Calculated results with some random noise added

Task: estimate the approximate HSE06 result for Au on interstitial sites, q = +3 in SnO2 (rutile).
Answer: migration barrier (along [0 0 1]) 0.67 eV

Task: estimate the approximate HSE06 result for interstitial Ni diffusion in Ge (Fd-3m) (diamond-cubic, charge 0).
Answer: activation energy for migration (in all three dimensions) 0.2 eV

Task: estimate the approximate HSE06 result for Mg_i(+2) in β-Si3N4.
Answer: migration barrier (along [0 0 1]) 0.4 eV

Q: What does approximate r2SCAN give for the S interstitial in the 0 charge state in zinc-blende GaSb (remark: The final single points moved r2SCAN's barrier by -0.23 eV, so it depends on the k-points, or on which electronic state a run finds)?
A: The activation energy for migration (in all three dimensions) is 1.03 eV.

Task: estimate the approximate r2SCAN result for Ti on interstitial sites in charge state +1 in Si (diamond-cubic, unpaired electrons: 3).
Answer: migration barrier (in all three dimensions) 2.16 eV

Task: estimate the approximate HSE06 result for diffusing Si interstitials, q = 0 in BAs (zinc-blende).
Answer: energy barrier for diffusion (excluding formation) (in all three dimensions) 1.75 eV

Q: What does approximate r2SCAN give for Ta_i carrying total charge +5 in Al2O3 (R-3c) (corundum) (remark: 1 of the search's elastic bands or relaxations gave no result, which could hide a lower path; In r2SCAN a form with the displaced host atom further from the guest, or the host further rearranged, lies up to 0.3 eV below the lowest compact form)?
A: The kinetic barrier to long-range diffusion (along [0 0 1]) is 5.2 eV.

Task: estimate the approximate r2SCAN result for the As interstitial, q = -1 in bulk hexagonal BN.
Answer: migration barrier (within the (0 0 1) plane) 0.1 eV

Task: estimate the approximate r2SCAN result for interstitial C atoms with charge +4 in La2O3 (hexagonal) (remark: The lowest form's or the saddle's largest moves, in the smaller cell and then in HSE06, add up to over 0.8 Å, so HSE06's value is less sure).
Answer: rate-limiting migration barrier (within the (0 0 1) plane) 1.42 eV

Task: estimate the approximate r2SCAN result for vacancy-mediated Al_C (V_C partner), q = -2 in C (diamond-cubic, unpaired electrons: 1) (remark: The r2SCAN search in the smaller supercell gave a path whose top lies 0.2 eV above this path's highest saddle in that same cell).
Answer: migration enthalpy (in all three dimensions) 7.22 eV

Task: estimate the approximate r2SCAN result for Pd(i)(0) in InGaAs2 (P-4m2) (ordered zinc-blende).
Answer: long-range migration barrier (within the (0 0 1) plane) 0.04 eV

Q: What does approximate r2SCAN give for the Mn_Ta-V_Ta pair in TaN (WC-type)?
A: The rate-limiting migration barrier (within the (0 0 1) plane) is 3.08 eV.

Q: What does approximate r2SCAN give for the -1 state of Cl atom at an interstitial site in GeO2 (rutile) (remark: In r2SCAN a form with the displaced host atom further from the guest, or the host further rearranged, lies up to 0.3 eV below the lowest compact form)?
A: The energy barrier for diffusion (excluding formation) (along [0 0 1]) is 0.92 eV.

Q: What does approximate r2SCAN give for vacancy-mediated Sn_Ni (V_Ni partner) in orthorhombic NiSi?
A: The kinetic barrier to long-range diffusion (along [0 1 0]) is 2.57 eV.

Task: estimate the approximate r2SCAN result for Co_i with charge +1 in CaF2 (Fm-3m) (fluorite-type, unpaired electrons: 2).
Answer: diffusion barrier (in all three dimensions) 1.71 eV

Task: estimate the approximate r2SCAN result for interstitial Ta atoms, q = +5 in LaAlO3 (rhombohedral) (remark: In r2SCAN a form with the displaced host atom further from the guest, or the host further rearranged, lies up to 0.7 eV below the lowest compact form).
Answer: activation energy for migration (in all three dimensions) 3.88 eV

Task: estimate the approximate HSE06 result for Cu_i in charge state +2 in polar orthorhombic HfO2 (unpaired electrons: 1).
Answer: activation energy for migration (along [0 0 1]) 2.48 eV

Q: What does approximate r2SCAN give for interstitial P in charge state -1 in GaAs (F-43m) (zinc-blende)?
A: The long-range migration barrier (in all three dimensions) is 0.75 eV.

Task: estimate the approximate r2SCAN result for He in interstitial configuration in fcc Pt.
Answer: energy barrier for diffusion (excluding formation) (in all three dimensions) 0.48 eV

Task: estimate the approximate r2SCAN result for mobile interstitial K with charge +1 in zinc-blende ZnTe (remark: The lowest form's or the saddle's largest moves, in the smaller cell and then in HSE06, add up to over 0.8 Å, so HSE06's value is less sure).
Answer: migration enthalpy (in all three dimensions) 1.06 eV

Q: What does approximate r2SCAN give for S_O with a neighbouring V_O, q = +2 in rhombohedral LiTaO3 (remark: The lowest form's or the saddle's largest moves, in the smaller cell and then in HSE06, add up to over 0.8 Å, so HSE06's value is less sure)?
A: The migration barrier (within the (0 0 1) plane) is 1.39 eV.

Task: estimate the approximate r2SCAN result for Zn on interstitial sites carrying total charge 0 in SiGe (ordered zinc-blende).
Answer: rate-limiting migration barrier (in all three dimensions) 1.06 eV

Task: estimate the approximate r2SCAN result for C migration by the interstitial mechanism in HfSiO4 (I41/amd) (zircon-type, charge +4).
Answer: diffusion barrier (along [0 0 1]) 2.08 eV

Q: What does approximate r2SCAN give for interstitial Co diffusion in MgO (Fm-3m) (rock-salt, charge +1, unpaired electrons: 2)?
A: The hopping barrier for long-range diffusion (in all three dimensions) is 0.71 eV.